Surrogate-model predictions

| crystal | theory | remark | result |
|---|---|---|---|
| Cu₃Al(100) (Pmmn) on SmSI(0001) (R3̄m) | ML-r2SCAN+rVV10 | this method failed a lab check: work of separation | separation work 0.36 J/m^2 |
| ZrSiS(001) (P4/nmm) on TaRu(101) (P4/mmm) | ML-r2SCAN+rVV10 | - | separation work 1.98 J/m^2 |
| TlBr(100) (Pm3̄m) on ZrGeO₄(001) (I4₁/a) | ML-r2SCAN+rVV10 | - | separation work 0.24 J/m^2 |
| TiB₂(0001) (P6/mmm) on Ba₃SnO(110) (Pm3̄m) | ML-r2SCAN+rVV10 | - | separation work 1.6 J/m^2 |
| Zr(0001) bonded to Zr-terminated SrZrO₃(010) | ML-r2SCAN+rVV10 | this method failed a lab check: a work of adhesion's change between two substrates | ideal work of separation (W_sep) 2.06 J/m^2 |
| ScBO₃(101̄4) (R3̄c) on MgWO₄(110) (P2/c) | ML-r2SCAN+rVV10 | - | separation work 1.68 J/m^2 |
| Hf₃Si₂(100) (P4/mbm) on CaSO₄(010) (Cmcm) | ML-r2SCAN+rVV10 | this method failed a lab check: work of separation | separation work 1.11 J/m^2 |
| K(110) bonded to BeAl₂O₄(101) | ML-r2SCAN+rVV10 | this method failed a lab check: a work of adhesion's change between two substrates | ideal work of separation (W_sep) 0.75 J/m^2 |
| P4/mmm FePt(001) on P63/mmc ScTe(10-10) | ML-r2SCAN+rVV10 | - | separation work 1.57 J/m^2 |
| CaTiO₃(010) (Pnma) on SrWO₄(001) (I4₁/a) | ML-r2SCAN+rVV10 | - | separation work 1.38 J/m^2 |
| In(101) (I4/mmm) on PtGeSe(010) (Pca2₁) | ML-r2SCAN+rVV10 | this method failed a lab check: work of separation | separation work 1.06 J/m^2 |
| LaBi(100) (Fm3̄m) on SrMg₂Bi₂(101̄1) (P3̄m1) | ML-r2SCAN+rVV10 | this method failed a lab check: work of separation | separation work 0.85 J/m^2 |
| MnPd(001) (P4/mmm) on RbTbSe₂(101̄1) (R3̄m) | ML-r2SCAN+rVV10 | this method failed a lab check: work of separation | separation work 0.95 J/m^2 |
| GdNbO₄(110) (C2/c) on RbAlF₄(100) (P4/mbm) | ML-r2SCAN+rVV10 | - | separation work 1.1 J/m^2 |
| BaAg₅(0001) (P6/mmm) on Ru(0001) (P6₃/mmc) | ML-r2SCAN+rVV10 | - | separation work 2.68 J/m^2 |
| LaPd₃(111) (Pm3̄m) on InGa₃N₄(010) (Cm) [wurtzite (11-20)] | ML-r2SCAN+rVV10 | this method failed a lab check: work of separation | separation work 2.09 J/m^2 |
| Ir₃Ge₇(100) (Im3̄m) on Pd(100) (Fm3̄m) | ML-r2SCAN+rVV10 | - | separation work 3.72 J/m^2 |
| Nb₃Al₂C(110) (P4₁32) on Fe(110) (Im3̄m) | ML-r2SCAN+rVV10 | - | separation work 3.75 J/m^2 |
| SrMg₂Bi₂(101̄1) (P3̄m1) on Si₂N₂O(010) (Cmc2₁) | ML-r2SCAN+rVV10 | - | separation work 1.56 J/m^2 |
| CuAlS₂(101) (I4̄2d) on Be₂C(111) (Fm3̄m) | ML-r2SCAN+rVV10 | - | separation work 0.75 J/m^2 |
| P213 CoSi(100) on P63/mmc VP(10-10) | ML-r2SCAN+rVV10 | - | separation work 2.82 J/m^2 |
| Cr₂AlC(0001) (P6₃/mmc) on Cs₂PbCl₆(111) (Fm3̄m) | ML-r2SCAN+rVV10 | this method failed a lab check: work of separation | separation work 2.1 J/m^2 |
| NiAl(110) bonded to Pb-terminated PbTiO₃(100) | ML-r2SCAN+rVV10 | this method failed a lab check: a work of adhesion's change between two substrates | ideal work of separation (W_sep) 1.1 J/m^2 |
| P-3m1 Ta2C(0001) on Pnma Cs2S(100) | ML-r2SCAN+rVV10 | this method failed a lab check: work of separation | separation work 0.55 J/m^2 |